Surrogate-model predictions

ML-predicted r²SCAN+rVV10 predicts that Fm-3m Rh(100) on Fd-3m LaPt2(110) has a work of separation of 4.03 J/m². ML-predicted r²SCAN+rVV10 gives Fm-3m BaF2(110) on F-43m CuCl(110) a work of separation of 0.2 J/m².